Estimates, from a fitted model

The ML-estimated formation enthalpy characteristic of LaGe3 is -0.58 eV/at..

The reference value for the ML-estimated energy gap of Li₁.₈Na₀.₂Ga₂GeS₆ is 3.6 eV.

Panel (b): Lu2CaMnO6, room-temperature ML-estimated band-gap energy 1.60 eV.

We take the ML-estimated formation enthalpy of Cu₀.₅₉O₂Zr₀.₄₁ to be -1.7 eV per atom.